iron silicide Fe₅Si₃ (I4/mcm, #140), Fe vacancy diffusion, path: the easiest; ML-r2SCAN on a learned potential's paths; migration barrier: 1.22 eV
potassium scandium chromium oxide KScCr₂O₈ (I4̄m2, #119), K vacancy diffusion, ion charge: 1, path: the easiest; ML-r2SCAN on a learned potential's paths; migration barrier: 1.44 eV
Hg3(BO3)(PO4) (Cm), Hg migration by the vacancy mechanism, charge: 2, path: the easiest; ML-HSE06 on a learned potential's paths; migration barrier: 0.71 eV
mercury niobium oxide Hg₂Nb₅O₉ (P4/mmm, #123), interstitial O (Oᵢ) diffusion, path: the easiest; ML-r2SCAN on a learned potential's paths; migration barrier: 0.73 eV
rubidium sodium lithium bromide RbNaLiBr₃ (C2/m, #12), Rb vacancy diffusion, ion charge: 1, path: the easiest; ML-HSE06 on a learned potential's paths; migration barrier: 0.33 eV
CdGeTe2 (R3m), Cd migration by the vacancy mechanism, charge: 2, path: the easiest; ML-HSE06 on a learned potential's paths; migration barrier: 0.71 eV
ScSb₃Te₆ (P2₁/m, #11), Sc vacancy diffusion, ion charge: 2, path: the easiest; ML-HSE06 on a learned potential's paths; migration barrier: 1.40 eV
spinel MnCr₂O₄, O vacancy diffusion, ion charge: -2, path: the easiest; ML-r2SCAN on a learned potential's paths; migration barrier: 1.29 eV